Estimates, from a fitted model

Columns: ML-estimated volume per atom [Å³]; ML-estimated Debye temperature θ_D [K]; ML-estimated formation enthalpy [eV/atom]; ML-estimated shear modulus [GPa]
GdZrCoO5 12.19 464 -3.03 76
Nd4FeP2Se10 24.0 224 -1.37 25.5
H2ZnP3F2O4 13.65 294 -1.78 13.4
Te2H2C6ClF 16.70 181 0.09 6.3
AgMoS2 18.07 226 -0.61 32.6
Rb4TiO4 (#14) 21.7 213 -2.26 11.9
Nd6Al3GaFe2Se17 23.8 231 -1.50 25.2
K6MnSnTe6O18 17.40 270 -1.62 19.5